These calculated values have been blurred a little, so none is exact.

The value we adopt for the approximate DFT (r2SCAN) complex binding energy (isolated defects minus complex) for (Al$_\text{Ga}$–Zn$_\text{Ga}$)$^{-}$ formed from Al$_\text{Ga}^{0}$ + Zn$_\text{Ga}^{-}$ of Al on Ga's site next to Zn on Ga's site in InGaZnO4 (P2/m, an ordered alloy) is 0.27 eV.
Turning to sulfur substituted for germanium or silicon at the interface of Ge grown on Si(110) (1.59×10¹⁴ cm⁻²), the approximate hybrid DFT (HSE06) partition energy ΔE$_{part}$ (in Ge relative to in Si) amounts to about -0.4 eV.
For a N-on-O substitution paired with a Ta-on-Hf substitution (N$_\text{O}$–Ta$_\text{Hf}$) in hafnium zirconate (Pc, No. 7, long-range-ordered alloy), we find the approximate hybrid DFT (HSE06) complex binding energy (isolated defects minus complex) for neutral defects to be 3.5 eV.
Modelling Ge migration by the interstitial mechanism in AlN (P63mc, wurtzite, charge 0) with approximate DFT (r2SCAN), one finds that the 2D migration barrier in the (0 0 1) plane is 1.22 eV.
Entry for Pm-3m NiAl(110) on Pnma CuSbS2(001) (remark: this method failed a lab check: a barrier's change between two metals on one substrate): approximate r2SCAN+rVV10 with HSE06 band edges n-type SBH = about 0.44 eV.
Entry for the Rh Σ19(331) GB with co-segregated S (interstitial site 1) and N (large-volume substitutional site): approximate HSE06 (Ansatz, on a learned potential's structure, coarse mesh) energy of segregation per defect = -1.2 eV.
Modelling Ga migration by the vacancy mechanism in Ge (Fd-3m, diamond-cubic, on Ge's site, paired with a vacancy of Ge, charge -2, unpaired electrons: 1) (remark: The final single points moved r2SCAN's barrier by -0.14 eV, so it depends on the k-points, or on which electronic state a run finds; At the lowest form or the saddle a carrier is only weakly bound, and spreads over much of the supercell; The program warned of excitonic_instability at the lowest form or on the highest hop, so an electronic state may not be the lowest) with approximate hybrid DFT (HSE06), one finds that the three-dimensional migration energy is about 0.15 eV.
The table lists the approximate r2SCAN+rVV10 with HSE06 band edges CBM of MoSTe relative to WSe$_2$ for a MoSTe/tungsten diselenide heterobilayer as 0.0 eV.
